junction between Sr<sub>0.5</sub>Pb<sub>0.5</sub>Ti<sub>0.25</sub>Ge<sub>0.75</sub>O<sub>3</sub> and BaTiO<sub>3</sub> on a (001) PbTiO<sub>3</sub> substrate
functional: an ML model of a dielectric-dependent hybrid with spin–orbit coupling
remark: this method failed a lab check
VBO (first layer relative to the second layer): 0.53 eV

PtHPO<sub>4</sub>·H<sub>2</sub>O in R-3
functional: ML-r2SCAN+U
estimated energy band gap: 2.82 eV

ZnEuCs<sub>2</sub>P<sub>2</sub>Se<sub>8</sub> in P-1
functional: ML-r2SCAN+rVV10
E<sub>f</sub>: -0.97 eV per atom

Nd<sub>4</sub>N<sub>2</sub>O<sub>3</sub> in C2/c
functional: ML-r2SCAN
ε<sub>∞</sub>: 5.72

K<sub>3</sub>AcP<sub>2</sub>O<sub>8</sub> in P2<sub>1</sub>/m
functional: ML-HSE06
ε<sub>∞</sub>: 2.59

amorphous Ti60Ge40 oxide
functional: ML-r2SCAN
remark: a learned potential made the glass
static relative permittivity ε<sub>r</sub>: 15.6

Zn<sub>4</sub>AsNI<sub>2</sub> in I-4
functional: ML-HSE06
estimated energy band gap: 2.14 eV

bilayer of NaCl(H<sub>2</sub>O)<sub>2</sub>
functional: ML-r2SCAN+rVV10
remark: this method failed a lab check
work of separation: 0.443 J/m^2

InP/Hg0.375Zn0.625S0.3125Te0.6875 on CdSe(110)
functional: ML-HSE06 with spin–orbit coupling
remark: this method failed a lab check
CBO (second layer relative to the first layer): 0.14 eV

bilayer of Cu<sub>3</sub>Se<sub>2</sub>O<sub>6</sub>Br<sub>2</sub>
functional: ML-r2SCAN+rVV10
remark: this method failed a lab check
work of separation: 0.257 J/m^2

amorphous Co-B-Fe-Zr (31 at.% B, 20 at.% Fe and 16 at.% Zr, balance Co)
functional: ML-r2SCAN
remark: a learned potential made the glass; the modulus is about 15% above a fully relaxed glass's
E-modulus: 181 GPa

TaZrNdCa<sub>2</sub>O<sub>8</sub> in Fddd
functional: ML-r2SCAN
remark: without LO-TO splitting
highest-frequency Γ mode without LO–TO splitting: 808 1/cm

BeYLaC<sub>2</sub> (110) surface in I4/mmm
functional: ML-r2SCAN+rVV10
E<sub>vac</sub> − E<sub>F</sub>: 2.89 eV

a-ScTaO<sub>4</sub> on SiGe
functional: ML-r2SCAN with hybrid band edges
remark: a learned potential made the glass; this method failed a lab check
electron injection barrier: 1.45 eV

La7YIr8 in P3121
functional: ML-r2SCAN
estimated energy band gap: 0.00 eV

Re/Si (111) Schottky contact, with W segregated at the interface
functional: ML-r2SCAN with HSE06 band edges
remark: this method failed a lab check
electron Schottky barrier: 0.57 eV

Mo<sub>7</sub>Mn<sub>2</sub>O<sub>24</sub> in P31c
functional: ML-r2SCAN
ε<sub>∞</sub>: 4.50

Ag<sub>3</sub>Li<sub>9</sub>Na<sub>6</sub>H<sub>2</sub>O<sub>20</sub> in Pmn2<sub>1</sub>
functional: ML-r2SCAN+U
modulus of elasticity in shear: 34.1 GPa

Ge<sub>2</sub>Te<sub>3</sub> (10-11) surface in P-31m
functional: an ML model of the study of adsorption in HSE06 (starting from r2SCAN's structures)
H adsorption energy (HSE06): 0.22 eV

NbSr<sub>2</sub>Na<sub>3</sub>O<sub>6</sub> in Fddd
functional: ML-PBE0
ε<sub>∞</sub>: 3.18

Ga-terminated Ti<sub>2</sub>GaC (0001)/Pd (111) interface
functional: ML-r2SCAN+rVV10
remark: this method failed a lab check
work of separation: 4.15 J/m^2

Ba0.5Sr0.5HfO3/LaGaO3 on PbTiO3(001)
functional: an ML model of a dielectric-dependent hybrid with spin–orbit coupling
remark: this method failed a lab check
VBO (first layer relative to the second layer): -0.30 eV

Ga<sub>3</sub>Ru<sub>4</sub>Sr in P4/mmm
functional: ML-r2SCAN
B<sub>0</sub>: 106 GPa

AlS2 in P21/c, N on S's site
functional: ML-HSE06
remark: further charges may be stable
(0/1-) CTL above the VBM: 1.06 eV